| formula | space group | system | method | remark | result |
|---|---|---|---|---|---|
| tetragonal TiTa4Al3 | P4/mmm, tetragonal | - | ML-r2SCAN meta-GGA | - | reflectivity (550 nm) 54 % |
| ZrIn2Al | I4/mmm | - | ML-r2SCAN meta-GGA | - | elastic stiffness C12 79 GPa |
| cubic La2Ga7Co3W | Fm-3m, cubic | - | ML-r2SCAN meta-GGA | - | L* 77 |
| KErTe2(0001)/AlAsO4(01-12) | - | - | ML-r²SCAN+rVV10 | - | shortest distance across the interface 2.5 Å |
| rhombohedral Ca2LaY5Te8 | R-3m, rhombohedral | - | ML-r²SCAN+rVV10 | - | AU 3 |
| monoclinic CsCaYTe3 | P21/m, monoclinic | - | ML-r²SCAN+rVV10 and PBEsol+U | - | sub-bandgap reflectance 0.18 |
| rhombohedral FeGa6 | R-3, rhombohedral | - | ML-r2SCAN meta-GGA | - | energy gain of the FM state over the most stable alternative spin configuration -17 meV per magnetic atom |
| rhombohedral Ba6Cu5O | R-3c, rhombohedral | - | ML-r2SCAN meta-GGA | - | normalized volume derivative of the magnetic moment, (V/M)(dM/dV) 0.4 |
| orthorhombic KPr2CuS4 | Cmcm, orthorhombic | - | ML-r2SCAN meta-GGA | - | Δn 0.23 |
| rhombohedral Y6TeO12 | R-3, rhombohedral | nitrogen incorporated on the oxygen sublattice | ML-HSE06 hybrid DFT | further charges may be stable | (0/1-) thermodynamic transition level below the conduction band edge 2.7 eV |
| orthorhombic Ba6CeNi4 | Fmmm, orthorhombic | - | ML-r²SCAN+rVV10 | - | normalized volume derivative of the magnetic moment, (V/M)(dM/dV) 0.4 |
| ZrSrOx glass (Zr:Sr = 63:37) | - | - | ML-r²SCAN with HSE06's shift | a learned potential made the glass; this method failed a lab check | refractive index at 633 nm 2.00 |